| compound | functional | remark | n-type Schottky barrier [eV] |
|---|---|---|---|
| BePd on InAlAs2(001) | ML-r2SCAN with HSE06 band edges | this method failed a lab check | 0.61 |